According to ML-r2SCAN+rVV10, Be4As2S (space group I-4m2) has a crystal binding energy relative to isolated atoms of 3.98 eV atom⁻¹.
According to ML-r²SCAN, MgIn2SiN4 (space group I-42m) has a crystal binding energy relative to isolated atoms of 4.46 eV atom⁻¹.